Approximate values from a learned model for real and hypothetical materials (not first-principles results):

With ML-r²SCAN with HSE06's shift, we obtain for amorphous ZrBON (35.1 at.% Zr, 3.5 at.% B, 33.8 at.% O and 27.7 at.% N) (remark: a learned potential made the glass; this method failed a lab check) an estimated E<sub>Tauc</sub> of 3.11 eV.

Calculations on Ta5ZnFe2Te12S2 (P3) with ML-r²SCAN+rVV10 yield an estimated VBM–CBM gap of 0.00 eV.

Calculations on FeMg<sub>3</sub>Si<sub>2</sub>O<sub>8</sub> (P2<sub>1</sub>/c, no. 14) with ML-r²SCAN+U and HSE06 yield a clamped-ion dielectric permittivity ε(∞) of 2.90.

With ML-r²SCAN, we obtain for a HfGa<sub>3</sub> contact to AlGaAs<sub>2</sub>(110) a specific interface energy γ<sub>i</sub> of 1.01 J/m2.

Calculations on a CaMg<sub>2</sub>N<sub>2</sub>(0001)/YPd<sub>3</sub>(100) stack with ML-r²SCAN+rVV10 (remark: this method failed a lab check) yield an interface separation energy of 2.05 J/m2.

Calculations on a vacancy on the sulfur sublattice (V<sub>S</sub>) in hafnium sulfide (HfS<sub>2</sub>) (P-3m1, no. 164) with ML-r²SCAN+rVV10 with HSE06 band edges (remark: further charges may be stable) yield a (+1/0) level relative to the valence band maximum of 1.75 eV.

Calculations on the (100) surface plane of lithium indium tungsten oxide (LiInW<sub>2</sub>O<sub>8</sub>) (C2/c, no. 15) with ML-r²SCAN yield an ionization potential of 7.16 eV.

With ML-r²SCAN, we obtain for Sc<sub>2</sub>IF<sub>5</sub> (P4/mbm, no. 127) a r2SCAN electronic dielectric constant of 2.88.